tetragonal MnIr(112)/SiC(110) (F-43m) / ML-r2SCAN+rVV10 with HSE06 band edges (remark: this method failed a lab check) / n-type Schottky barrier: 0.86 eV